Estimates, from a fitted model

# ML-estimated fundamental gap [eV]; ML-estimated thermal conductivity [W m⁻¹ K⁻¹]; ML-estimated Young's modulus E [GPa]; ML-estimated Debye temperature [K]
PdF1.92Cl0.08: 2.85 4.88 59 260
CsDyZn0.95Cd0.05S3: 3.21 1.09 48 220
TePH3O7: 4.48 2.30 57 360
Al0.64In0.039La0.091Ga0.23N: 4.16 5.6 250 670
O3Pd0.989Br0.3N0.7: 2.31 2.43 29 210
BaBi2S4: 1.32 0.68 45 190
Ag2ZrF2Te2O6: 3.07 0.63 59 250
InP0.98Sb0.02: 1.30 28.3 80 300
CsNa1.6K0.4Sb: 0.81 0.64 22 160
GaAs0.76Sb0.24: 0.92 11.9 100 320
CsIn9Cd4Se18: 1.74 1.32 38 180
InYB2O6: 5.31 8.5 180 550
MgGe0.95Sn0.05S3: 2.81 1.96 62 320
KIr0.48W1.52O6: 1.93 1.95 80 280
BaNi2H8Os: 2.21 2.37 73 320
Ag5KO3: 1.62 1.04 37 180
In0.8Ga0.2N: 1.26 29.7 160 420
Rb2CaAs0.4P1.6O7: 6.19 1.31 69 380
MoRe0.001S1.999: 1.83 87 100 300
ErLiSe2: 2.83 2.33 69 250
Rb15LaCd3Cl24: 5.69 0.57 20 170
Mn2TiSe6: 0.68 2.47 59 230
H8MnO8Se: 3.85 1.35 33 340
Cd0.1Hg0.9O: 2.11 1.68 41 150
Bi2GeSe4: 0.43 0.76 54 180
MgCu1.99Mn0.01O3: 1.00 5.8 150 470
CuTb2KSe4: 1.62 1.36 65 230
MgSiS3: 4.10 2.91 74 390
CdYCsS3: 3.25 1.16 45 210
La4S3O4: 2.79 3.25 100 320
Ni3(GeO3)3H2O: 3.58 4.83 180 540
K2PdBr3.4I0.6: 1.62 0.88 17 140